The following values are all machine-learning estimates of the named functional's results, rather than calculations or measurements. Some random noise has been added.

The predicted interface segregation energy (referenced to the dopant inside the semiconductor, negative if the best interface site attracts it) for arsenic occupying one Ge site at the interface of Zr0.8Sc0.2O1.9 on Ge(100) (remark: an idealized interface; a learned potential made the glass), using ML-estimated DFT-r2SCAN, is -0.5 eV.
In the case of a Fe interstitial complexed with a W interstitial (Fe_i–W_i) in cadmium telluride, the binding energy of the complex (isolated defects minus complex) for neutral defects from ML-estimated DFT-HSE06 is 3.55 eV.
In the ML-estimated r²SCAN+rVV10 description of Cd(0001) on LiNbO3(11-20) with 6.1e14 carbon atoms per square centimetre trapped beneath the film (remark: this method failed a lab check: a work of adhesion's change between two substrates), the relaxed work of separation (cost per unit area of detaching the film, with the impurity on the more favourable face) is about 0.2 J/m^2.
In the case of the Co_i defect at the buried interface of HfTiO4-covered Si(100) (remark: an idealized interface; a learned potential made the glass), the interfacial segregation energy (energy at the preferred interface site, taking the semiconductor interior as zero) from ML-estimated DFT-r2SCAN is about -0.1 eV.
Within the ML-estimated DFT-r2SCAN approximation, the work of separation (relaxed, with the impurity staying on whichever surface gives the lower energy) for Pd(001) on C-ended WC(0001) with titanium at a coverage of 0.92 ML between them (remark: not checked against measurements) takes the value 5.5 J/m^2.
The ML-estimated DFT-HSE06 E_b for neutral pair from neutral constituents (positive means attraction) for a cobalt–tantalum defect pair (Co_i–Ta_Zr) in zircon (ZrSiO4) is about 0.33 eV.
Within ML-estimated DFT-HSE06, the association energy (isolated defects minus complex) for neutral defects for interstitial Al next to interstitial N in diamond-cubic Ge (Fd-3m) comes to about 3.2 eV.
Note on the Cr(110)/baddeleyite-type ZrO2(111) interface after the addition of nitrogen impurities at 1.0e15 cm⁻² (remark: not checked against measurements): relaxed adhesion energy (work per area to split the interface, minimized over which surface keeps the impurity) with ML-estimated DFT-r2SCAN is 0.9 J/m^2.
The value we adopt for the ML-estimated r²SCAN+rVV10 relaxed work of separation (impurity left on the energetically preferred surface) of Mo(110) deposited over chromium at 0.79 monolayer coverage on Co-ended CoSi(111) (remark: this method has passed no lab check, and failed one on pairs that react) is about 5.0 J/m^2.
